Estimates for ideal, clean interfaces

ML-r2SCAN+rVV10 run on Cu(001) deposited on TaN-terminated TaN(10−11) (tungsten carbide type) (remark: this method has passed no lab check, and failed one on pairs that react) finished: work of separation = 2.83 J/m²
ML-r2SCAN+rVV10 run on film of FeAs2(010) on MgO(100) finished: work of separation = 0.47 J/m²
ML-r2SCAN+rVV10 run on film of PtCoO2(0001) on YSi(111) finished: work of separation = 5.1 J/m²
ML-r2SCAN+rVV10 run on film of VTc(110) on BaSnO3(110) (remark: this method failed a lab check: work of separation) finished: work of separation = 2.91 J/m²
ML-r2SCAN+rVV10 run on Pnma Cs2S(100) on Cmc21 Ca3Ti2O7(100) finished: work of separation = 0.33 J/m²
ML-r2SCAN+rVV10 run on film of Zr3Si(110) on Hf(0001) finished: work of separation = 3.76 J/m²
ML-r2SCAN+rVV10 run on film of Bi3Se4(0001) on NiSi(111) finished: work of separation = 1.45 J/m²
ML-r2SCAN+rVV10 run on Ru(0001) deposited on fluorite-type BaF2(110) (remark: this method failed a lab check: a work of adhesion's change between two substrates) finished: work of separation = 0.5 J/m²
ML-r2SCAN+rVV10 run on film of HgF2(111) on Si(111) finished: work of separation = 2.85 J/m²
ML-r2SCAN+rVV10 run on film of ScRh3(100) on Er2O2Se(0001) (remark: this method failed a lab check: work of separation) finished: work of separation = 1.98 J/m²
ML-r2SCAN+rVV10 run on film of ScPd3(111) on Na2Se(110) (remark: this method failed a lab check: work of separation) finished: work of separation = 1.2 J/m²
ML-r2SCAN+rVV10 run on film of PrPt2(100) on Cu2ZnSnSe4(001) (remark: this method failed a lab check: work of separation) finished: work of separation = 2.55 J/m²
ML-r2SCAN+rVV10 run on film of Cs2GeF6(111) on AlN(0001)A finished: work of separation = 1.07 J/m²
ML-r2SCAN+rVV10 run on film of NbRuSb(110) on CsS(101) finished: work of separation = 1.59 J/m²
ML-r2SCAN+rVV10 run on Cmcm HfTe5(010) on P63mc CdS(10-10) (remark: this method failed a lab check: work of separation) finished: work of separation = 0.27 J/m²
ML-r2SCAN+rVV10 run on film of Cu2MgSiS4(110) on ScN(100) finished: work of separation = 0.61 J/m²
ML-r2SCAN+rVV10 run on film of NbTe2(20-1) on Hf3Si2(110) finished: work of separation = 2.63 J/m²
ML-r2SCAN+rVV10 run on Fd-3m ScNi2(111) on Im-3m Ta(110) finished: work of separation = 4.92 J/m²
ML-r2SCAN+rVV10 run on Pt(111) deposited on B-terminated aluminium diboride-type ZrB2(0001) (remark: this method has passed no lab check, and failed one on pairs that react) finished: work of separation = 4.69 J/m²
ML-r2SCAN+rVV10 run on film of Hf(10-11) on Mg(0001) finished: work of separation = 2.32 J/m²
ML-r2SCAN+rVV10 run on film of TiN(100) on SrTe(100) (remark: this method failed a lab check: work of separation) finished: work of separation = 0.5 J/m²
ML-r2SCAN+rVV10 run on film of FeAl6(001) on SrSe(100) (remark: this method failed a lab check: work of separation) finished: work of separation = 0.73 J/m²
ML-r2SCAN+rVV10 run on film of Bi4Se3(0001) on BaAg5(10-10) finished: work of separation = 1.35 J/m²
ML-r2SCAN+rVV10 run on film of ScRh3(110) on AlGaAs2(100) [zincblende (110)] (remark: this method failed a lab check: work of separation) finished: work of separation = 3.42 J/m²
ML-r2SCAN+rVV10 run on film of LaGa2(10-11) on TiTe2(0001) finished: work of separation = 0.88 J/m²
ML-r2SCAN+rVV10 run on P63/mmc ZrNi3(0001) on P-3m1 TiS2(0001) (remark: this method failed a lab check: work of separation) finished: work of separation = 2.14 J/m²
ML-r2SCAN+rVV10 run on film of FeSn(0001) on Rh(111) finished: work of separation = 4.97 J/m²
ML-r2SCAN+rVV10 run on R-3m CdCl2(0001) on P212121 GeF2(101) finished: work of separation = 0.15 J/m²
ML-r2SCAN+rVV10 run on film of Mo(110) on GaAs(110) (remark: this method failed a lab check: work of separation) finished: work of separation = 2.67 J/m²
ML-r2SCAN+rVV10 run on film of Ta5Si3(110) on LiC(011) (remark: this method failed a lab check: work of separation) finished: work of separation = 2.07 J/m²
ML-r2SCAN+rVV10 run on Fd-3m LuRh2(110) on P3121 Te(10-10) (remark: this method failed a lab check: work of separation) finished: work of separation = 2.69 J/m²
ML-r2SCAN+rVV10 run on film of Sc3InN(111) on PrMg2(111) finished: work of separation = 2.38 J/m²